In place of calculations or measurements, all entries below give a machine-learned model's estimate of what the named method would yield. Some random noise has been added.

Based on ML-estimated hybrid DFT (HSE06), the binding energy E_b (positive = bound) for neutral pair from neutral constituents for a pair made of silver substituting for germanium and a sodium interstitial in zinc-blende SiGe (ordered alloy) is estimated at 1.87 eV.
The relaxed separation energy per unit area for the Pd(111)/B-type pentoxide-type Nb$_2$O$_5$(111) stack with 8.9e14 B atoms per square centimetre between the layers (remark: this method failed a lab check: a work of adhesion's change between two substrates), according to ML-estimated r2SCAN+rVV10, is 1.7 J/m^2.
For the segregation energy (dopant energy at the best interface site minus that inside the semiconductor) for one N atom in place of a host Si atom at the buried interface of Hf$_2$Cu-covered Si(001) (remark: an idealized interface), the ML-estimated DFT (r2SCAN) value is -3.8 eV.
If you need the binding energy (positive if they attract) (between neutral defects) for Mo on Si's site next to N on C's site in 4H-SiC (P63mc), ML-estimated hybrid DFT (HSE06) gives 2.9 eV.
The value we adopt for the ML-estimated hybrid DFT (HSE06) E_bind (neutral pair from neutral constituents, isolated defects minus complex) of a complex of Li at the Hf position and a vacant Hf site in o-hafnia (Pca2₁) is about 0.0 eV.
For the relaxed film-substrate work of separation for the Ni(001)/B-type pentoxide-type Nb$_2$O$_5$(110) interface after the addition of H at an areal density of 4.1 nm^-2 (remark: not checked against measurements), the ML-estimated DFT (r2SCAN) value is 1.2 J/m^2.
Q: What is the ML-estimated DFT (r2SCAN) segregation energy per dopant atom for the Sc (hcp)/Ge(110) interface with interstitial Zn (remark: an idealized interface)? A: -2.56 eV.
The value we adopt for the ML-estimated r2SCAN+rVV10 relaxed work of separation of the Ti(0001)/paratellurite-type TeO$_2$(101) interface with an amount of Ti equivalent to 0.25 ML (remark: this method failed a lab check: a work of adhesion's change between two substrates) is 4.61 J/m^2.
Note that the ML-estimated hybrid DFT (HSE06) binding energy of the complex (positive = bound) for neutral defects for Sc on Si's site next to interstitial B in diamond cubic Si (Fd-3m) is 4.1 eV.
Going by ML-estimated hybrid DFT (HSE06), the binding energy (positive if they attract) (between neutral defects) for substitutional Cu next to substitutional O in elemental silicon should be 2.0 eV.
The pair binding energy (positive = bound) for neutral pair from neutral constituents for sodium at an interstitial site next to zinc at an interstitial site in wurtzite BeO, according to ML-estimated hybrid DFT (HSE06), is 0.95 eV.
[ML-estimated DFT (r2SCAN)] The film-substrate work of separation (including relaxation, with the impurity remaining on the surface where it is more stable) for Nb(110) on Si-terminated X1 oxyorthosilicate-type La$_2$SiO$_5$(010) with P at an areal density of 12.9 nm^-2 where the two meet (remark: not checked against measurements) is about 0.3 J/m^2.
Density functional theory with ML-estimated DFT (r2SCAN) puts the segregation energy (energy change on moving the dopant from inside the semiconductor to its most stable interface site) for N at an interstitial site where CoSi$_2$ (fluorite type) meets Ge(111) (remark: an idealized interface) at -1.4 eV.
Modelling Ni at an interstitial site held at a vacant site bordered by one Sb in substitutional positions in diamond-cubic germanium (Fd3̄m) with ML-estimated hybrid DFT (HSE06), one finds that the attachment energy (one extra neutral interstitial joining a neutral cluster, positive if bound) is about 3.1 eV.
In the case of interstitial Au next to interstitial Zr in anatase TiO2 (I41/amd), the binding energy E_b (neutral pair from neutral constituents, positive means attraction) from ML-estimated hybrid DFT (HSE06) is about 0.66 eV.
Note that the ML-estimated hybrid DFT (HSE06) binding energy of the complex (positive = bound) for neutral defects for a defect pair of vanadium on a lattice site and Se on a lattice site in diamond-cubic germanium (Fd3̄m, #227) is 1.50 eV.
If ML-estimated hybrid DFT (HSE06) is used for the V<sub>Zr</sub>–Pt<sub>i</sub> center in ordered Hf<sub>0.5</sub>Zr<sub>0.5</sub>O<sub>2</sub> (Pc, an ordered alloy), the resulting E<sub>b</sub> for neutral pair from neutral constituents (energy cost of separating the pair) is 10.19 eV.
Note that the ML-estimated hybrid DFT (HSE06) binding energy (positive if they attract) (between neutral defects) for Se on Ge's site next to interstitial Cu in diamond-cubic Ge (Fd-3m) is 0.5 eV.
